Within ML-r²SCAN, KHf2Zr2Pa2P5 [P-3m1] is found to have a bare plasma frequency ω_pl of 2.39 eV.